Estimated by a model fitted to DFT

Calculations on In(Hf)–Nb(Hf) in m-hafnia with surrogate DFT-HSE06 (remark: shallow levels aren't counted) yield a transition level above valence band (0/-1) of 4.02 eV.

Calculations on Ga(C)–Ge(Si) in 4H-silicon carbide with ML-predicted DFT-HSE06 yield a binding energy (positive if they attract) (Fermi level at mid-gap) of -0.07 eV.